Predictions of a model fitted to DFT for real and hypothetical materials:

Calculations on an AlSb (100)/CuSbS2 (001) junction with ML-r²SCAN+rVV10 with HSE06 band edges yield a valence band discontinuity ΔEv (positive if higher in AlSb) of 0.80 eV.

With ML-r²SCAN+rVV10 with HSE06 band edges, we obtain for a Si2N2O (110)/cubic ZrO2 (110) junction a valence band discontinuity ΔEv (positive if higher in Si2N2O) of 1.11 eV.

Calculations on C2/m Ga4GeO8(001) on P4/nmm CaHCl(001) with ML-r²SCAN+rVV10 with HSE06 band edges yield a valence band discontinuity ΔEv (positive if higher in Ga4GeO8) of -1.88 eV.

With ML-r²SCAN+rVV10 with HSE06 band edges, we obtain for a PbTi3O7 (100)/Ge (110) junction a valence band discontinuity ΔEv (positive if higher in PbTi3O7) of -2.30 eV.